{"compound": "AlAs₀.₁₂₅P₀.₇₅Sb₀.₁₂₅/zinc sulfide interface, coherently strained to (110)-oriented GaAs", "method": "ML-HSE06 + spin-orbit coupling", "remark": "this method failed a lab check", "electron barrier from the first layer into the second [eV]": -0.01}
{"compound": "tetragonal Ba₃Fe₂Pt₄Rh₆Br₃", "space_group": "P4/nmm", "method": "ML-r2SCAN", "estimated band gap [eV]": 0.00}
{"compound": "NaTaₓSb₁₋ₓO₃ (x = 0.75)/SrZrₓHf₁₋ₓO₃ (x = 0.5) interface, coherently strained to (001)-oriented KTa₀.₇₅Sb₀.₂₅O₃", "method": "an ML model of a dielectric-dependent hybrid + spin-orbit coupling", "remark": "this method failed a lab check", "electron barrier from the first layer into the second [eV]": 1.69}
{"compound": "rhombohedral Au₂Rh₅GeSi₂", "space_group": "R3m", "method": "ML-r2SCAN", "formation energy [eV/atom]": -0.49}
{"compound": "Ca₀.₅Pb₀.₅Zr₀.₅Hf₀.₅O₃/Ba₀.₅Pb₀.₅Hf₀.₅Ti₀.₅O₃ interface, coherently strained to (001)-oriented Sr₀.₅Ca₀.₅SnO₃", "method": "an ML model of a dielectric-dependent hybrid + spin-orbit coupling", "remark": "this method failed a lab check", "electron barrier from the first layer into the second [eV]": -1.40}
{"compound": "yttrium dodecaboride/diamond(111) Schottky contact", "method": "ML-r2SCAN with HSE06 band edges", "remark": "this method failed a lab check", "electron barrier [eV]": 4.62}
{"compound": "bilayer PdBr2", "method": "ML-r2SCAN+rVV10", "remark": "this method failed a lab check", "work of separation [J/m²]": 0.262}
{"compound": "cubic Mg₃HfIr₄", "space_group": "Im3̄m", "method": "ML-r2SCAN", "plasma frequency [eV]": 6.40}
{"compound": "orthorhombic In₂B₃C(001) slab", "space_group": "Pmma", "method": "ML-r2SCAN", "surface energy [J/m2]": 0.30}
{"compound": "Ni2Cd2TeS3", "space_group": "Cm", "system": "temperature: 300", "method": "ML-r2SCAN+rVV10", "mean lattice thermal conductivity with one isotope of each element at 300 K by the Boltzmann equation in r2SCAN [W/(m K)]": 2.46}
{"compound": "tetragonal Mn₅ScZn₄", "space_group": "P4/mmm", "system": "interstitial Mn (Mnᵢ) diffusion, path: the easiest", "method": "ML-r2SCAN on a learned potential's paths", "migration barrier [eV]": 0.46}
{"compound": "trigonal Mg₂CuNi₃(101̄0) slab", "space_group": "P3̄m1", "method": "ML-r2SCAN", "surface energy [J/m2]": 1.73}
{"compound": "amorphous La54Al27Si19 oxide", "method": "ML-r2SCAN", "remark": "a learned potential made the glass", "formation energy [eV/atom]": -3.44}
{"compound": "CaTi on amorphous HfO2", "method": "ML-r2SCAN", "remark": "a learned potential made the glass; this method failed a lab check", "effective work function [eV]": 3.27}
{"compound": "Zr3NS4O17F5", "space_group": "P1", "system": "F vacancy", "method": "ML-HSE06", "remark": "further charges may be stable", "transition level above valence band (0/-1) [eV]": 3.26}
{"compound": "tetragonal SrP₂O₆", "space_group": "P4₂/nmc", "method": "ML-r2SCAN+rVV10", "bulk modulus [GPa]": 78}
{"compound": "amorphous As33Sb17Te50", "method": "ML-HSE06", "remark": "a learned potential made the glass", "estimated gap without tail states [eV]": 1.28}
{"compound": "hexagonal Cs₄Hf₅O₁₂(0001) slab", "space_group": "P6₃/mmc", "method": "ML-r2SCAN+rVV10", "ionization potential [eV]": 3.47}
{"compound": "Sn(100) on GeO2(0001) (quartz structure)", "method": "ML-r2SCAN+rVV10 with HSE06 band edges", "electron barrier [eV]": 0.28}
{"compound": "triclinic Sc₂IrO₅", "space_group": "P1", "system": "Sc and Ir on each other's sites, charge: 0", "method": "ML-r2SCAN", "energy to exchange two nearby atoms [eV]": 0.24}
{"compound": "a-(TiO₂)₀.₈₇₆(SiO₂)₀.₀₉₃(Ta₂O₅)₀.₀₃₁", "method": "ML-r2SCAN+rVV10", "remark": "a learned potential made the glass", "formation energy [eV/atom]": -3.25}
{"compound": "Sr2Al25Co6Pt13", "space_group": "R-3m", "method": "ML-r2SCAN", "shear modulus [GPa]": 70}
{"compound": "bilayer WI₂", "method": "ML-r2SCAN+rVV10", "remark": "this method failed a lab check", "work of separation [J/m²]": 0.240}
{"compound": "monoclinic BaAcBS₄", "space_group": "P2₁/m", "method": "ML-r2SCAN", "remark": "without LO-TO splitting", "highest zone-center phonon [cm-1]": 610}
{"compound": "tetragonal Pd₈Au₂As", "space_group": "P4/mmm", "method": "ML-r2SCAN", "bulk modulus [GPa]": 169}
{"compound": "Fm-3m Ca(111) on P-3m1 MgI2(01-11)", "method": "ML-r2SCAN+rVV10 with HSE06 band edges", "remark": "this method failed a lab check", "electron barrier [eV]": 0.68}
{"compound": "tetragonal ScTiSn₂(101) slab", "space_group": "P4/mmm", "method": "ML-PBEsol", "surface energy [J/m2]": 1.05}
{"compound": "GaAs₁₋ₓSbₓ (x = 0.0625)/aluminum phosphide interface, coherently strained to (001)-oriented GaAs", "method": "ML-HSE06 + spin-orbit coupling", "remark": "this method failed a lab check", "electron barrier from the first layer into the second [eV]": -0.30}
{"compound": "Cs2Lu6N2Se7", "space_group": "C2/m", "method": "ML-r2SCAN+rVV10", "shear modulus [GPa]": 30.8}
{"compound": "B-terminated scandium diboride (0001) covered by Cu₃Au(111)", "method": "ML-r2SCAN+rVV10", "remark": "this method failed a lab check", "work of separation [J/m²]": 3.75}
{"compound": "rhombohedral Th₂H₂OS₂", "space_group": "R3̄m", "method": "ML-r2SCAN+rVV10", "electron effective mass [m_e]": 0.98}
{"compound": "triclinic Sr₃Fe₂Si₄O₁₃", "space_group": "P1̄", "method": "ML-HSE06", "electronic permittivity": 2.91}